{"formula": "Au1 Pd5 Sn3 Ta3", "sg": "No. 156", "xc": "ML-DFT-r2SCAN", "net moment [μB per atom]": 0.000}